Surrogate-model predictions

Al2O3 (R-3c), C migration by the interstitial mechanism, corundum, charge +2
functional: surrogate r2SCAN
migration barrier: 2.56 eV

wurtzite GaN, F-Ti pair (F<sub>i</sub>–Ti<sub>Ga</sub>)
functional: ML-predicted HSE06
remark: shallow levels aren't counted
trap level E<sub>t</sub> − E<sub>v</sub> (+/0): 0.25 eV

monoclinic HfO<sub>2</sub> (P2<sub>1</sub>/c), Ni-La pair (Ni<sub>i</sub>–La<sub>Hf</sub>)
functional: ML-predicted HSE06
pair binding energy (isolated defects minus complex) for (La<sub>Hf</sub>–Ni<sub>i</sub>)<sup>+</sup> from La<sub>Hf</sub><sup>-</sup> + Ni<sub>i</sub><sup>2+</sup>: 0.77 eV

4H-SiC (P63mc), In on Si's site next to Si on C's site
functional: ML-estimated HSE06
pair binding energy (isolated defects minus complex) for (In<sub>Si</sub>–Si<sub>C</sub>)<sup>-</sup> from In<sub>Si</sub><sup>-</sup> + Si<sub>C</sub><sup>0</sup>: -0.36 eV